Estimates for ideal, clean interfaces

At the estimated r2SCAN+rVV10 level, a P-3m1 Ta2C(0001)/I4122 CdAs2(100) stack (remark: this method failed a lab check: work of separation) shows an ideal work of separation of 2.95 J m⁻².

According to estimated r2SCAN+rVV10, a Fm-3m LaMg3(110)/Fm-3m ZrB12(110) stack has an ideal work of separation of 3.96 J m⁻².

At the estimated r2SCAN+rVV10 level, the 4H-type SiC(11−20)/Ba(110) interface (remark: this method failed its lab check) shows an ideal work of separation of 1.9 J m⁻².

According to estimated r2SCAN+rVV10, a Pm-3m LaPb3(100)/Pm-3m CsHgF3(100) stack (remark: this method failed a lab check: work of separation) has an ideal work of separation of 2.98 J m⁻².

According to estimated r2SCAN+rVV10, a P63/mmc Lu(0001)/P4/mmm SrNb4O6(001) stack has an ideal work of separation of 2.34 J m⁻².

At the estimated r2SCAN+rVV10 level, the Si-terminated CoSi(111)/Y(0001) interface (remark: this method has passed no lab check, and failed one on pairs that react) shows an ideal work of separation of 3.81 J m⁻².

According to estimated r2SCAN+rVV10, a Pm-3m Ti3AlC(100)/P4/mmm Sr2Nb5O9(001) stack has an ideal work of separation of 3.53 J m⁻².

According to estimated r2SCAN+rVV10, the TaSi2(10−11)/Ba(110) interface (remark: this method has passed no lab check, and failed one on pairs that react) has an ideal work of separation of 1.99 J m⁻².

According to estimated r2SCAN+rVV10, a P21/m TaSe3(001)/Fm-3m Ir2P(110) stack has an ideal work of separation of 1.46 J m⁻².

According to estimated r2SCAN+rVV10, R-3m NaHoS2(10-14) on F-43m ZnSe(110) has an ideal work of separation of 0.54 J m⁻².

At the estimated r2SCAN+rVV10 level, Fm-3m ThSe(100) on P63/mmc AgAlO2(10-10) (remark: this method failed a lab check: work of separation) shows an ideal work of separation of 1.67 J m⁻².

At the estimated r2SCAN+rVV10 level, Fm-3m Pb(100) on R-3m CaCN2(11-20) (remark: this method failed a lab check: work of separation) shows an ideal work of separation of 0.43 J m⁻².

According to estimated r2SCAN+rVV10, Pmmn Cu3Al(100) on P63/mmc Ti2GaN(0001) has an ideal work of separation of 4.3 J m⁻².

At the estimated r2SCAN+rVV10 level, an Im-3m K(110)/P-3m1 MgAl2C2(0001) stack (remark: this method failed a lab check: work of separation) shows an ideal work of separation of 0.3 J m⁻².

At the estimated r2SCAN+rVV10 level, a P-6m2 ZrTe(10-10)/Pbca ZnAs(001) stack (remark: this method failed a lab check: work of separation) shows an ideal work of separation of 0.37 J m⁻².

According to estimated r2SCAN+rVV10, the BaWO4(101)/Os(0001) interface (remark: this method failed a lab check: a work of adhesion's change between two substrates) has an ideal work of separation of 0.64 J m⁻².

At the estimated r2SCAN+rVV10 level, a Fm-3m NdN(100)/P63mc GaN(10-10) stack shows an ideal work of separation of 1.47 J m⁻².

According to estimated r2SCAN+rVV10, an I4/mcm Nb5Si3(101)/Pm-3m ScPd3(111) stack has an ideal work of separation of 3.51 J m⁻².

According to estimated r2SCAN+rVV10, a P21/c Ba3P14(010)/P42/mnm Bi2MgO6(110) stack has an ideal work of separation of 3.02 J m⁻².

According to estimated r2SCAN+rVV10, a Pm-3m SrTl(111)/Pnma LaGaO3(110) stack (remark: this method failed a lab check: work of separation) has an ideal work of separation of 1.27 J m⁻².

According to estimated r2SCAN+rVV10, a P63mc AlN(10-10)/I41/amd CaCrO4(110) stack has an ideal work of separation of 1.23 J m⁻².

At the estimated r2SCAN+rVV10 level, a Pm-3m Ni3Si(111)/R-3c Fe2O3(0001) stack (remark: this method failed a lab check: work of separation) shows an ideal work of separation of 1.92 J m⁻².

According to estimated r2SCAN+rVV10, the Li2O(111)/Hf(0001) interface (remark: this method failed a lab check: a work of adhesion's change between two substrates) has an ideal work of separation of 0.86 J m⁻².

At the estimated r2SCAN+rVV10 level, Pm-3m ScPd3(111) on R-3m B(10-11) (remark: this method failed a lab check: work of separation) shows an ideal work of separation of 3.51 J m⁻².

At the estimated r2SCAN+rVV10 level, a P63/mmc Nb2GaC(0001)/Pnma NaMgF3(010) stack (remark: this method failed a lab check: work of separation) shows an ideal work of separation of 0.91 J m⁻².

At the estimated r2SCAN+rVV10 level, a Cmcm ZrGe2(010)/F-43m GaAs(110) stack (remark: this method failed a lab check: work of separation) shows an ideal work of separation of 1.68 J m⁻².

At the estimated r2SCAN+rVV10 level, a P4/mmm NbIr(110)/F-43m ErAuSn(110) stack (remark: this method failed a lab check: work of separation) shows an ideal work of separation of 3.32 J m⁻².

According to estimated r2SCAN+rVV10, a R-3c IrF3(10-11)/P2/c ScTaO4(010) stack has an ideal work of separation of 1.23 J m⁻².

At the estimated r2SCAN+rVV10 level, a Pm-3m Ti3InN(111)/Fd-3m Mg2GeO4(111) stack (remark: this method failed a lab check: work of separation) shows an ideal work of separation of 3.55 J m⁻².

At the estimated r2SCAN+rVV10 level, I4/mcm Ir3Si(001) on P-4m2 AlGaAs2(001) [zincblende (100)] (remark: this method failed a lab check: work of separation) shows an ideal work of separation of 2.46 J m⁻².

According to estimated r2SCAN+rVV10, the ZrSi2(001)/Sc(0001) interface (remark: this method has passed no lab check, and failed one on pairs that react) has an ideal work of separation of 3.1 J m⁻².

According to estimated r2SCAN+rVV10, Pna21 CdP2(100) on P41212 MgAs4(100) has an ideal work of separation of 0.82 J m⁻².